These calculated values have been blurred a little, so none is exact

Formula  Symmetry  Case  Method  Remark  Result
gallium nitride GaN  P63mc, No. 186  diffusion of the Mg(Ga)-V(Ga) complex, wurtzite, net charge -4  approximate r²SCAN  The guest and the vacancy have formal charges of one sign, so they may repel, and be kept together only by the definition  migration energy barrier Em parallel to the (0 0 1) plane 2.24 eV
hafnium oxide HfO2  Pca21, No. 29  interstitial Ar (Ar(i)) diffusion, polar orthorhombic, net charge 0  approximate r²SCAN  -  migration barrier height along [1 0 0] 1.37 eV